Compound	Space group	System	Method	Lattice thermal conductivity κL [W m⁻¹ K⁻¹]
Ra3Ga3TaSn2O14	P321, trigonal	T/K = 300	ML-r2SCAN	3.1
ZrV2F8	C2/m	at 300 K	ML-r2SCAN+U	5
CuSb5S8	F-43m, cubic	T/K = 300	ML-r2SCAN	0.8
CoTeO3	R-3, rhombohedral	T/K = 300	ML-r2SCAN+U	4
Ba4As2Se	Cc, monoclinic	T/K = 300	ML-r2SCAN+rVV10	0.9
Li12Mo5O17	P-1	at 300 K	ML-r2SCAN	4
Mn3Al3In10Ag6Te12O12	P1	at 300 K	ML-r2SCAN+rVV10	0.8
C15H11Cl2NO2	P-1, triclinic	T/K = 300	ML-r2SCAN	1.7